However they are worded, all statements below give machine-learned estimates of the named method's results, not calculations or measurements. Some random noise has been added.

System: As on Ge's site next to Hf on Ge's site in zinc-blende SiGe (F-43m, an ordered alloy); functional: ML-HSE; pair binding energy for neutral defects (positive if bound): 0.8 eV.
With the ML-HSE functional, the interstitial detachment energy (cost of moving the added interstitial far from the cluster, all species neutral) for an interstitial oxygen atom bound to a vacancy with one Al on neighbouring lattice sites in α-Ge works out to about 2.30 eV.
For tellurium dioxide (101) (paratellurite structure) covered first with hydrogen impurities at 1.4e15 cm⁻² and then with indium(101) (remark: not checked against measurements), the ML-r²SCAN relaxed separation work (lower of the values for leaving the impurity on the film or on the substrate) is 0.07 J/m^2.
System: nitrogen at an interstitial site bound to a complex of one vacancy and three Sb on adjoining lattice sites in Si (remark: all defects neutral); functional: ML-HSE; stepwise interstitial binding energy: 0.93 eV.
For the Se_Si–Sc_i complex in zinc-blende SiGe (compositionally ordered alloy), ML-HSE gives the E_bind (isolated defects minus complex) for neutral defects as about 1.4 eV.
Result for the Al_Si substitutional defect at the buried interface of niobium-covered SiGe(001) (remark: an idealized interface), ML-r²SCAN level, segregation energy per atom (most stable interface position minus a position inside the semiconductor): about -0.99 eV.
We consider silver(001) deposited over an amount of magnesium equivalent to 3/4 ML on ditungsten carbide (111) (ζ-Fe2N structure) (remark: this method has passed no lab check, and failed one on pairs that react), for which the ML-r²SCAN+rVV10 work of separation after relaxation is 2.63 J/m^2.
For the relaxed work of separation for an overlayer of indium(101) on ruthenium monosilicide (110) (caesium chloride structure) with 3.7e14 nitrogen atoms per square centimetre at the buried interface (remark: not checked against measurements), the ML-r²SCAN value is 1.3 J/m^2.
The pairing energy (isolated neutral defects minus neutral pair, positive if bound) for substitutional oxygen on the S site immediately neighbouring substitutional silicon on the S site in tungsten disulfide monolayer, according to ML-HSE, is 0.5 eV.
[ML-r²SCAN] The interface segregation energy (lowest-energy interface site minus semiconductor bulk site) for tin on a host lattice site at the interface that silicon(110) forms with ruthenium (remark: an idealized interface) is -0.6 eV.
For B on Si's site next to interstitial Hf in zinc-blende SiGe (F-43m, an ordered alloy), we find the ML-HSE binding energy (positive if they attract) (between neutral defects) to be 1.7 eV.
Evaluating the interfacial work of separation for nickel(001) on titanium dioxide (110) (rutile structure) with 6.5 atoms of nitrogen per square nanometre trapped beneath the film (remark: not checked against measurements) with ML-r²SCAN gives 0.00 J/m^2.
The ML-HSE value of the binding energy (positive if they attract) (between neutral defects) for vanadium in an interstitial position next to a substitutional carbon atom in Si-I is 0.3 eV.
The ML-r²SCAN+rVV10 interfacial work of separation for potassium(110) on Si-terminated lanthanum oxyorthosilicate (010) (X1 oxyorthosilicate structure) with titanium at 2.4 atoms per nm² trapped beneath the film (remark: this method failed a lab check: a work of adhesion's change between two substrates) is about 0.2 J/m^2.
The ML-r²SCAN result for the interfacial dopant segregation energy of one sulfur atom in an interstitial position at the interface of gadolinium on silicon(001) (remark: an idealized interface) is -6.5 eV.
Applied to Zn on C's site next to interstitial Pt in C (Fd-3m), ML-HSE gives the binding energy (positive if they attract) (between neutral defects) as about 6.6 eV.
Our ML-r²SCAN+rVV10 estimate of the separation energy per unit area (after relaxation, impurity kept on the side that minimizes the energy) for an interface holding 3.1 atoms of carbon per square nanometre between tantalum(110) and aluminum nitride (11-20) (wurtzite structure) (remark: this method failed its lab check) is about 2.5 J/m^2.
